Machine-learning estimates for known or invented materials:

Within ML-r2SCAN meta-GGA, RhZr2Te6 [R-3m] is found to have a shear modulus of 11.5 GPa.
triclinic ZnHNbO₃ [#2] was studied in ML-r2SCAN meta-GGA, where its shear modulus equals 37.2 GPa.
Within ML-r2SCAN+rVV10, monoclinic Ge₄S₇F₂ [#5] is found to have a shear modulus of 11.8 GPa.
orthorhombic V₄SiC₂ [#63] was studied in ML-r2SCAN meta-GGA, where its shear modulus equals 127 GPa.
Within ML-r2SCAN meta-GGA, rhombohedral Al₄NbRh₂ [#166] is found to have a shear modulus of 75 GPa.
monoclinic Al₄Sr₅ [#12] was studied in ML-r2SCAN meta-GGA, where its shear modulus equals 14.9 GPa.
Within ML-r2SCAN+rVV10, triclinic C₁₂H₁₁CdBr₂N₅O₃ [#2] is found to have a shear modulus of 6.5 GPa.
hexagonal GaMnY₃S₇ [#173] was studied in ML-r2SCAN meta-GGA, where its shear modulus equals 36.6 GPa.
orthorhombic Ni₃SrSb₂ [#69] was studied in ML-r2SCAN meta-GGA, where its shear modulus equals 29.6 GPa.
orthorhombic BeSi₂O₅ [#66] was studied in ML-r2SCAN meta-GGA, where its shear modulus equals 60 GPa.
Within ML-r2SCAN meta-GGA, orthorhombic Ag₃Cu₁₄BSe₁₂ [#65] is found to have a shear modulus of 19.5 GPa.
Within ML-r2SCAN+U, hexagonal RhCr₃Fe₃MnO₁₂ [#194] is found to have a shear modulus of 88 GPa.